Estimates, from a fitted model

For each compound: ML-estimated electrical resistivity [μΩ cm]; ML-estimated shear modulus [GPa]; ML-estimated average atomic volume [Å³]; ML-estimated Young's modulus [GPa]
CePdHg<sub>2.7</sub>Zn<sub>1.3</sub> 43.7 28.0 20.9 78
Ni2Sn3Pd17 22.8 52 14.99 150
Li<sub>2</sub>NiGe 16.4 36.6 12.51 90
MgV6Sn6 163 72 18.08 180
HoCdAu 43.2 31.5 22.0 90
Ti<sub>2</sub>Ni<sub>2</sub>P 91 92 12.96 250
Yb<sub>0.8</sub>Sc<sub>0.2</sub> 42.7 12.0 36.9 29
NaNi<sub>2</sub>Se<sub>2</sub> 221 19.8 18.24 52
Zr<sub>5</sub>Ge<sub>4</sub> 108 81 18.92 200
Li<sub>2</sub>Tm<sub>1.56</sub>Sm<sub>0.44</sub>Ge<sub>3</sub> 98 48.5 18.88 110
AlTi<sub>5</sub>Sb<sub>2</sub> 109 64 17.95 160
RbMg13 19.2 18.4 26.1 46
YFe<sub>2</sub>B<sub>2</sub> 46.1 85 11.96 210
PdSnTl<sub>2</sub> 36.4 17.1 23.2 49
LiCoP 73 49.3 12.88 120
NiSbTe 33.6 45.4 20.9 120
LaCo<sub>2</sub>B<sub>2</sub>C 42.9 75 11.78 200
CeTi<sub>3</sub>Si (P4mm) 132 42.7 19.87 110
DySc<sub>2</sub>Ge<sub>4</sub>Ru<sub>4</sub> 170 77 16.50 200
CeAl3Te 72 38.6 23.4 100
LaFe2C2 164 74 13.28 190
Tb2Co12Sb7 171 60 16.05 150
CuNbO2 61 62 12.02 160
BiNi<sub>3</sub> 47.8 46.7 13.88 130